InP/ZnS0.5625Te0.4375 on GaAs(001) by ML-HSE06 + SOC (remark: this method failed a lab check) => valence band offset (InP relative to ZnS0.5625Te0.4375) 0.12 eV
In0.0625Al0.0625Ga0.875P/In0.375Al0.25Ga0.375As0.125P0.875 on GaP(001) by ML-HSE06 + SOC (remark: this method failed a lab check) => valence band offset (In0.0625Al0.0625Ga0.875P relative to In0.375Al0.25Ga0.375As0.125P0.875) -0.14 eV
junction between ZnSe and HgS on GaAs(110) by ML-HSE06 + SOC (remark: this method failed a lab check) => valence band offset (ZnSe relative to HgS) -0.29 eV
In0.25Al0.25Ga0.5As0.25Sb0.75/InP on InP(110) by ML-HSE06 + SOC (remark: this method failed a lab check) => valence band offset (In0.25Al0.25Ga0.5As0.25Sb0.75 relative to InP) 1.12 eV
junction between InxGa1−xAs (x = 0.375) and InxGa1−xAs (x = 0.75) on In0.125Al0.875As(001) by ML-HSE06 + SOC (remark: this method failed a lab check) => valence band offset (In0.375Ga0.625As relative to In0.75Ga0.25As) -0.12 eV
junction between Si1−xGex (x = 0.34375) and Si1−xGex (x = 0.3125) on InAs0.625P0.375(110) by ML-HSE06 + SOC (remark: this method failed a lab check) => valence band offset (Si0.65625Ge0.34375 relative to Si0.6875Ge0.3125) 0.02 eV
junction between InxGa1−xSb (x = 0.5) and In0.25Al0.75As0.8125Sb0.1875 on InP(001) by ML-HSE06 + SOC (remark: this method failed a lab check) => valence band offset (In0.5Ga0.5Sb relative to In0.25Al0.75As0.8125Sb0.1875) 1.19 eV
junction between InxGa1−xAs (x = 0.25) and InxAl1−xAs (x = 0.3125) on AlAs0.375Sb0.625(001) by ML-HSE06 + SOC (remark: this method failed a lab check) => valence band offset (In0.25Ga0.75As relative to In0.3125Al0.6875As) 0.38 eV
AlAs0.5625Sb0.4375/In0.25Al0.75As0.375P0.625 on Si0.75Ge0.25(001) by ML-HSE06 + SOC (remark: this method failed a lab check) => valence band offset (AlAs0.5625Sb0.4375 relative to In0.25Al0.75As0.375P0.625) 0.87 eV
junction between AlAs1−xPx (x = 0.5) and AlxGa1−xAs (x = 0.25) on GaP(001) by ML-HSE06 + SOC (remark: this method failed a lab check) => valence band offset (AlAs0.5P0.5 relative to Al0.25Ga0.75As) -0.77 eV
junction between InxGa1−xAs (x = 0.9375) and In0.5Al0.5As0.375P0.625 on InP(110) by ML-HSE06 + SOC (remark: this method failed a lab check) => valence band offset (In0.9375Ga0.0625As relative to In0.5Al0.5As0.375P0.625) 0.60 eV
junction between In0.9375Al0.0625As0.875Sb0.125 and In0.125Al0.125Ga0.75As0.5Sb0.5 on GaSb(001) by ML-HSE06 + SOC (remark: this method failed a lab check) => valence band offset (In0.9375Al0.0625As0.875Sb0.125 relative to In0.125Al0.125Ga0.75As0.5Sb0.5) -0.28 eV
junction between In0.125Al0.0625Ga0.8125Sb and In0.375Ga0.625As0.8125Sb0.1875 on InP(001) by ML-HSE06 + SOC (remark: this method failed a lab check) => valence band offset (In0.125Al0.0625Ga0.8125Sb relative to In0.375Ga0.625As0.8125Sb0.1875) 0.66 eV
junction between InAs1−xPx (x = 0.25) and In0.6875Al0.125Ga0.1875As on InP0.625Sb0.375(001) by ML-HSE06 + SOC (remark: this method failed a lab check) => valence band offset (InAs0.75P0.25 relative to In0.6875Al0.125Ga0.1875As) -0.10 eV
junction between AlAs1−xSbx (x = 0.125) and InAs1−xPx (x = 0.6875) on InP(001) by ML-HSE06 + SOC (remark: this method failed a lab check) => valence band offset (AlAs0.875Sb0.125 relative to InAs0.3125P0.6875) 0.01 eV
junction between Si0.3125Ge0.65625Sn0.03125 and Si1−xSnx (x = 0.0625) on Si0.9375Sn0.0625(001) by ML-HSE06 + SOC (remark: this method failed a lab check) => valence band offset (Si0.3125Ge0.65625Sn0.03125 relative to Si0.9375Sn0.0625) 0.55 eV
GaAs/Zn0.8125Cd0.1875S on GaAs(110) by ML-HSE06 + SOC (remark: this method failed a lab check) => valence band offset (GaAs relative to Zn0.8125Cd0.1875S) 1.44 eV
junction between In0.5Al0.5As0.3125Sb0.6875 and Zn0.125Cd0.25Mg0.625Se on Cd0.125Mg0.875Se(110) by ML-HSE06 + SOC (remark: this method failed a lab check) => valence band offset (In0.5Al0.5As0.3125Sb0.6875 relative to Zn0.125Cd0.25Mg0.625Se) 2.04 eV
junction between InxAl1−xSb (x = 0.1875) and Al0.8125Ga0.1875As0.0625Sb0.9375 on Cd0.875Mg0.125Se(110) by ML-HSE06 + SOC (remark: this method failed a lab check) => valence band offset (In0.1875Al0.8125Sb relative to Al0.8125Ga0.1875As0.0625Sb0.9375) 0.12 eV
In0.1875Ga0.8125As0.6875Sb0.3125/In0.0625Al0.9375As on GaAs(001) by ML-HSE06 + SOC (remark: this method failed a lab check) => valence band offset (In0.1875Ga0.8125As0.6875Sb0.3125 relative to In0.0625Al0.9375As) 1.06 eV
In0.0625Ga0.9375As0.1875Sb0.8125/InAs on InAs0.75Sb0.25(001) by ML-HSE06 + SOC (remark: this method failed a lab check) => valence band offset (In0.0625Ga0.9375As0.1875Sb0.8125 relative to InAs) 0.51 eV
junction between HgxZn1−xSe (x = 0.3125) and Zn0.125Cd0.25Mg0.625S on InP(001) by ML-HSE06 + SOC (remark: this method failed a lab check) => valence band offset (Hg0.3125Zn0.6875Se relative to Zn0.125Cd0.25Mg0.625S) 1.16 eV
In0.75Ga0.25As0.5625P0.4375/In0.875Al0.125As0.5625P0.4375 on GaP0.5Sb0.5(001) by ML-HSE06 + SOC (remark: this method failed a lab check) => valence band offset (In0.75Ga0.25As0.5625P0.4375 relative to In0.875Al0.125As0.5625P0.4375) 0.02 eV
junction between Si1−xSnx (x = 0.0625) and Al1−xSnx (x = 0.25) on Si(110) by ML-HSE06 + SOC (remark: this method failed a lab check) => valence band offset (Si0.9375Sn0.0625 relative to Al0.75Sn0.25) -0.38 eV